Machine-learning estimates, not calculations

We ran surrogate r2SCAN+rVV10 on Pm-3n Nb3Sn(111) on P4/mmm PdHg(110) and found that its W_sep is 2.79 J m-2.

When P42/mnm IrO2(101) on P63/mmc Os(0001) is calculated with surrogate r2SCAN+rVV10, the W_sep is 3.36 J m-2.

When Fd3̄m LaNi₂(110) on a Pm3̄m Ti₃AlC(110) substrate is calculated with surrogate r2SCAN+rVV10, the W_sep is 3.83 J m-2.

We ran surrogate r2SCAN+rVV10 on P63/mmc MnSb(10-11) on Cmcm YGe(010) and found that its W_sep is 2.04 J m-2.

We ran surrogate r2SCAN+rVV10 on P6₃/mmc PtSn(101̄0) on a Fm3̄m CaSe(100) substrate (remark: this method failed a lab check: work of separation) and found that its W_sep is 0.77 J m-2.

We ran surrogate r2SCAN+rVV10 on I4/mcm Co₂B(211) on a P6₃/mmc Nb₂AlC(0001) substrate and found that its W_sep is 5.46 J m-2.

We ran surrogate r2SCAN+rVV10 on P3̄m1 BaMg₂Bi₂(101̄1) on an I4₁/a CaZnF₄(101) substrate and found that its W_sep is 1.08 J m-2.

We ran surrogate r2SCAN+rVV10 on Im-3m Fe(110) on Pnnm Pd2B(101) and found that its W_sep is 4.19 J m-2.

When I4/mmm In(101) on P42/mnm NiF2(101) is calculated with surrogate r2SCAN+rVV10 (remark: this method failed a lab check: work of separation), the W_sep is 0.47 J m-2.

We ran surrogate r2SCAN+rVV10 on P3̄m1 MgAl₂C₂(0001) on an I4/mmm Bi₂O₂Te(101) substrate and found that its W_sep is 0.92 J m-2.

When Pm3̄m SrHg(110) on a Fm3̄m NdN(100) substrate is calculated with surrogate r2SCAN+rVV10 (remark: this method failed a lab check: work of separation), the W_sep is 0.93 J m-2.

We ran surrogate r2SCAN+rVV10 on P4/mbm V₃B₂(110) on a Pnnm PtGe₂(110) substrate and found that its W_sep is 3.67 J m-2.